Approximate values: calculated results with some random noise added.

For hafnium-site titanium adjacent to oxygen-site nitrogen in monoclinic HfO2 (P2_1/c, #14), the transition level above valence band (-1/-2) expected from approximate PBE0 is 4.50 eV.
Property: transition level above valence band (+3/+1); system: interstitial oxygen adjacent to indium-site molybdenum in bixbyite In2O3; approximate PBE0 value: about 1.33 eV.
What does approximate r2SCAN give for the segregation energy per defect of a Σ13(510) molybdenum grain boundary with oxygen replacing the host atom at the large-volume site? about -1.03 eV.
Property: transition level above valence band (-1/-2); system: oxygen-site nitrogen adjacent to hafnium-site lanthanum in zircon-type HfSiO4; approximate HSE06 value: 2.91 eV.
The approximate r2SCAN result for the segregation energy (from the interior of Ge) of Sn in place of Ge at the interface of GaAs on Ge(001) (0.78×10¹⁴ per cm²) is about -0.23 eV.
In this work, the electron barrier from the lower sheet into the upper for a Bi2Se3/GeI2 van der Waals heterostructure at the approximate r2SCAN+rVV10 with HSE06 band edges level is -1.27 eV.
For an indium-site vacancy adjacent to indium-site silicon in bixbyite In2O3 (Ia-3, #206) (remark: the host may rearrange around Si_In–v_In(+3); the host may rearrange around Si_In–v_In(+2)), the approximate HSE06 transition level below conduction band (+3/+2) is 2.3 eV.
The approximate r2SCAN with hybrid band edges number for the electron barrier of amorphous Hf0.9Si0.1O1.45N0.36 on SiGe (remark: a learned potential made the glass; this method failed its lab check) is about 1.9 eV.
With exchange and correlation described by approximate r2SCAN, the segregation energy (from the interior of Si0.75Ge0.25) for H as an interstitial at the interface of Si on Si0.75Ge0.25(001) (1.66×10¹⁴ per cm²) (remark: the alloy is an ordered stand-in) is -0.03 eV.
For the binding energy (positive if they attract) (Sc_Al(0) + Zr_Al(+1) → Sc_Al–Zr_Al(+1)) for aluminum-site zirconium adjacent to aluminum-site scandium in wurtzite AlN, the approximate PBE0 value is about -0.28 eV.
We report the approximate r2SCAN+rVV10 with HSE06 band edges conduction offset (film less substrate) for a P3_121 GeO2(10-10)/P-3m1 TiS2(0001) heterostructure as about 1.11 eV.
The segregation energy (from the interior of GaAs) obtained with approximate r2SCAN for B in place of Ga or In at the interface of In0.5Ga0.5P on GaAs(001) (1.56×10¹⁴ per cm²) is -0.1 eV.
The approximate HSE06 migration barrier (in all three dimensions) for As migration by the interstitial mechanism in In2O3 (Ia-3, bixbyite, charge +5) (remark: r2SCAN's barrier changed by -0.31 eV from the smaller supercell to the larger, so it may not be converged in the cell's size; In r2SCAN a form with the displaced host atom further from the guest, or the host further rearranged, lies up to 0.2 eV below the lowest compact form) is about 0.77 eV.
